{"compound": "Sm3Rb3Bi4", "space_group": "I-43d", "system": "Sn on Bi's site, in the growth that favours it most", "method": "ML-r2SCAN+rVV10 with HSE06 band edges", "remark": "further charges may be stable", "defect formation energy E^f for a mid-gap Fermi level [eV]": 0.35}
{"compound": "K4Eu2UGe4O16", "space_group": "P-1", "system": "Cl on O's site, in the growth that favours it most", "method": "ML-r2SCAN with HSE06 band edges", "remark": "further charges may be stable", "defect formation energy E^f for a mid-gap Fermi level [eV]": 0.81}
{"compound": "Ba2AlNbO6", "space_group": "Fm-3m, cubic", "system": "H_i", "method": "an ML model of the study of a defect (r2SCAN, against HSE06's band edges, with one trapped carrier's self-interaction removed)", "remark": "further charges may be stable", "defect formation energy for a midgap Fermi level, minimized over the allowed atomic chemical potentials [eV]": 1.09}
{"compound": "BiNbO4", "space_group": "P21/c, monoclinic", "system": "O_i, in the growth that favours it most", "method": "ML-r2SCAN with HSE06 band edges", "remark": "further charges may be stable", "defect formation energy E^f for a mid-gap Fermi level [eV]": 1.70}